Surrogate-model predictions

ML-estimated HSE06 run on monoclinic HfO2 (space group P21/c), Ta at a site normally held by Hf and the Nb-on-Hf substitution side by side finished: charge-conserving binding energy for Nb_Hf(-1) + Ta_Hf(0) → Nb_Hf–Ta_Hf(-1) = 0.14 eV